ML-r²SCAN gives the (30-31) facet of ErIr3B2 in P6/mmm, no. 191 a NH3 adsorption energy using the regularized-restored SCAN (r²SCAN) functional of -1.49 eV.
ML-BEEF-vdW, on RPBE's structures predicts that the (0001) facet of NaGeAsS in R3m, no. 160 has a HCOO adsorption energy (BEEF-vdW) of -1.25 eV.
ML-RPBE predicts that the (311) facet of NiCr2Te4 in Fd-3m, no. 227 has a DFT (RPBE) adsorption energy for C* of 3.75 eV.
ML-r²SCAN gives the (0001) surface of Rh3Zn4 in R-3 a r²SCAN ΔE_ads(H) of -0.56 eV.
ML-RPBE gives the (001) facet of CrRuSi2 in P21, no. 4 a CO adsorption energy (RPBE) of -1.56 eV.
ML-RPBE predicts that the (311) facet of ScW2 in Fd-3m, no. 227 has a CO adsorption energy (RPBE) of -3.03 eV.
ML-RPBE gives the (11-21) facet of U2NiSn2Pd in P-62m, no. 189 a DFT (RPBE) adsorption energy for H* of -0.49 eV.
an ML model of the study of adsorption in HSE06+D4 (starting from r2SCAN's structures) gives the (11-20) facet of Ti3TaAl2 in P-3m1, no. 164 an adsorption energy E_ads of OH calculated using HSE06 with the D4 dispersion correction of -2.58 eV.
ML-r²SCAN predicts that the (100) facet of Sr6Hf3Nb3Al4Ga in Immm, no. 71 has a NH3 adsorption energy using the regularized-restored SCAN (r²SCAN) functional of -0.88 eV.
ML-RPBE gives the (021) facet of HfGe2O in Cmmm, no. 65 a DFT (RPBE) adsorption energy for H* of -0.10 eV.
ML-r²SCAN predicts that the (201) facet of YTi3N4 in Cmmm, no. 65 has a r²SCAN ΔE_ads(H) of -0.22 eV.
ML-RPBE gives the (102) facet of Ti4Co5Al in P4/mmm, no. 123 a CO adsorption energy (RPBE) of -2.12 eV.
ML-RPBE predicts that the (100) facet of CsPd2Se3 in P21, no. 4 has a DFT (RPBE) adsorption energy for H* of 0.44 eV.
ML-r²SCAN gives the (10-14) facet of NaHoPo2 in R-3m, no. 166 an OOH adsorption energy using the regularized-restored SCAN (r²SCAN) functional of 3.22 eV.
ML-r²SCAN gives the (110) facet of Ni5Sn12 in P4/mmm, no. 123 a CO adsorption energy using the regularized-restored SCAN (r²SCAN) functional of -1.28 eV.
ML-RPBE predicts that the (11-22) facet of Ta2H in P-31m, no. 162 has a DFT (RPBE) adsorption energy for H* of -0.83 eV.